Machine-learning estimates, not calculations

With surrogate r2SCAN+rVV10, we obtain for tetragonal Co2B (110)/hexagonal SrIn2P2 (0001) (remark: this method failed a lab check: work of separation) a work of separation of 3.55 J/m^2.
Calculations on I41md TaP(101) on Fm-3m Pb(100) with surrogate r2SCAN+rVV10 yield a work of separation of 1.65 J/m^2.
With surrogate r2SCAN+rVV10, we obtain for Cmcm ZrSi2(010) on Cmce CoGe2(110) a work of separation of 3.57 J/m^2.
With surrogate r2SCAN+rVV10, we obtain for tetragonal NbIr (101)/monoclinic CuAl (001) a work of separation of 3.62 J/m^2.
With surrogate r2SCAN+rVV10, we obtain for Cmcm CaPtO3(011) on Fdd2 Ba3P4(110) a work of separation of 2.22 J/m^2.
With surrogate r2SCAN+rVV10, we obtain for tetragonal MnPt (001)/trigonal NiTe2 (0001) a work of separation of 2.15 J/m^2.
With surrogate r2SCAN+rVV10, we obtain for orthorhombic Ru2Si (010)/tetragonal CuBS2 (101) (remark: this method failed a lab check: work of separation) a work of separation of 2.1 J/m^2.
With surrogate r2SCAN+rVV10, we obtain for tetragonal W2B (211)/hexagonal BaAg5 (10-10) a work of separation of 2.36 J/m^2.
With surrogate r2SCAN+rVV10, we obtain for cubic YbIn (100)/cubic CoSi (110) a work of separation of 2.67 J/m^2.
Calculations on Fd-3m NdPt2(111) on C2/c Pd5B2(100) with surrogate r2SCAN+rVV10 yield a work of separation of 3.32 J/m^2.
With surrogate r2SCAN+rVV10, we obtain for the TiAl (101)/rhombohedral MoB2-type MoB2 (10−14) interface (remark: this method has passed no lab check, and failed one on pairs that react) a work of separation of 3.83 J/m^2.
Calculations on orthorhombic PtF4 (100)/cubic Ge (100) with surrogate r2SCAN+rVV10 yield a work of separation of 2.29 J/m^2.
With surrogate r2SCAN+rVV10, we obtain for F-43m CdS(110) on Cmcm SnSe(010) a work of separation of 0.37 J/m^2.
Calculations on cubic LuRh2 (110)/orthorhombic W2C (010) with surrogate r2SCAN+rVV10 yield a work of separation of 4.7 J/m^2.
With surrogate r2SCAN+rVV10, we obtain for hexagonal SrAg5 (0001)/tetragonal NbGa3 (101) a work of separation of 2.18 J/m^2.
With surrogate r2SCAN+rVV10, we obtain for P-3m1 SrZn2As2(10-11) on F-43m AlAs(100) a work of separation of 1.07 J/m^2.